Learned estimates of DFT results (not first-principles results):

Crystal, Space group, Theory, Electrical resistivity at 300 K [μΩ cm]
Zr3Pd4, "R-3, rhombohedral", ML-r2SCAN, 89
Sc10MnFeSi11, "F-43m, cubic", ML-r2SCAN, 111
CaIn2, "P6_3/mmc, hexagonal", ML-r2SCAN, 27
OSi2, "R-3m, rhombohedral", ML-r2SCAN, 32